Estimates, from a fitted model

Columns: ML-estimated coefficient of linear thermal expansion [10⁻⁶/K]; ML-estimated enthalpy of formation from the elements [eV/atom]
Ba3AlN3: 15.3, -0.93
Fe4Pd: 11.5, -0.02
ZnSF6: 26.1, -1.96
Cd5BaMn9As6Sb4: 14.9, -0.35
Tl0.85Sn0.15: 28.6, 0.00
TeN2: 24.0, 0.69
Sr13Nb2: 25.4, 0.09
CuGeIr: 11.6, -0.20
Al4SiO4: 5.5, -2.48
Al0.1Sc3.9Ge3O12: 3.9, -3.03
Be0.97Ga0.03Te: 7.8, -0.48
Dy2Os2O7: 6.1, -2.43
cubic Hf0.94Ti0.06O2 (Fm-3m): 6.4, -3.81
Nb3O: 7.4, -1.08
LaCoS3: 14.4, -1.50
MgAl2GeSe6: 9.5, -0.94
GeS3: 18.9, -0.35
monoclinic NaSm(MoO4)2 (C2/c): 12.0, -2.53
Ti3InBN: 8.7, -1.07
LiWO4·3H2O: 26.7, -1.48
Fe2N0.636Ce0.002C0.202: 16.0, -0.05
Na0.94Ti0.19Ni0.81O2: 13.9, -1.74
CaW2S5: 9.2, -1.13
Rb4Al2Ge3O11: 12.0, -2.42